At the ML-r²SCAN+rVV10 level, C12H38CuN16O12 [P-1] shows an electron density of states mass of 13.9 m_e. At the ML-r2SCAN level, RaSrVAsO7 [C2/c] shows an electron density of states mass of 5.5 m_e. According to ML-r²SCAN+rVV10, Ba2Br3F [P-4m2] has an electron density of states mass of 0.55 m_e. At the ML-r²SCAN+rVV10 level, CsPSeO2 [C2/c] shows an electron density of states mass of 0.95 m_e. At the ML-r²SCAN+rVV10 level, CsNaTiSe3 [Cmcm] shows an electron density of states mass of 2.04 m_e. According to ML-r2SCAN, AgAlTiS4 [I2_12_12_1] has an electron density of states mass of 1.24 m_e. According to ML-r²SCAN+U+rVV10, Mg3PaBr8 [R-3m] has an electron density of states mass of 5.9 m_e. According to ML-r2SCAN, In3YIrRuO9 [C2/m] has an electron density of states mass of 6.7 m_e. According to ML-r²SCAN+rVV10, tantalum dioxychloride (TaO2Cl) [Cmcm] has an electron density of states mass of 1.24 m_e. At the ML-r²SCAN+rVV10 level, Y15Te28Mo6Rh3Se8 [F-43m] shows an electron density of states mass of 1.39 m_e. According to ML-r²SCAN+U, RbNbPaO5 [C2/c] has an electron density of states mass of 3.4 m_e. According to ML-r2SCAN, YLu2AuO6 [P2_1] has an electron density of states mass of 4.8 m_e. At the ML-r²SCAN+rVV10 level, C10H8Cl2N2Zn [C2/c] shows an electron density of states mass of 6.4 m_e. At the ML-r2SCAN level, YMg2Cr3Te8 [R-3m] shows an electron density of states mass of 1.36 m_e. According to ML-r²SCAN+U, Rh2MoO6 [C2/c] has an electron density of states mass of 3.2 m_e. At the ML-r2SCAN level, CaMgH4 [Cmc2_1] shows an electron density of states mass of 1.36 m_e. According to ML-r²SCAN+rVV10, KLiTlBi [R3m] has an electron density of states mass of 0.82 m_e. At the ML-r²SCAN+rVV10 level, C4H12Au3N20 [P-1] shows an electron density of states mass of 7.9 m_e. According to ML-r2SCAN, BaCa2Zn2Cd4As6 [P-1] has an electron density of states mass of 0.183 m_e. At the ML-r2SCAN level, ZnScO(AsO4) [C2/c] shows an electron density of states mass of 0.46 m_e. At the ML-r²SCAN+U+rVV10 level, Si2H14F4N2O2V [P-1] shows an electron density of states mass of 10.0 m_e. According to ML-r2SCAN, YCoH6 [R-3m] has an electron density of states mass of 1.91 m_e. According to ML-r²SCAN+rVV10, CH3CoNa3O7P2 [P2_1/m] has an electron density of states mass of 21.5 m_e. According to ML-r²SCAN+rVV10, Ag2ReH6 [R-3] has an electron density of states mass of 2.06 m_e. At the ML-r²SCAN+U+rVV10 level, CuMn5Cl12 [C2/m] shows an electron density of states mass of 5.6 m_e. At the ML-r²SCAN+rVV10 level, Pu3CuGeSe7 [P2_1/c] shows an electron density of states mass of 8.1 m_e. At the ML-r²SCAN+rVV10 level, C10H18AuClMnN4O4 [C222_1] shows an electron density of states mass of 7.0 m_e. According to ML-r²SCAN+rVV10, C20H20I2N8 [P-1] has an electron density of states mass of 6.2 m_e. At the ML-r2SCAN level, Cs2VCl4F2 [C2/m] shows an electron density of states mass of 15.8 m_e. At the ML-r²SCAN+rVV10 level, C20H36N4O10 [R3m] shows an electron density of states mass of 6.8 m_e. At the ML-r2SCAN level, La4Sm2Ti9N18 [I-42m] shows an electron density of states mass of 0.88 m_e. At the ML-r²SCAN+rVV10 level, BaMn2P2 [P2/m] shows an electron density of states mass of 1.15 m_e.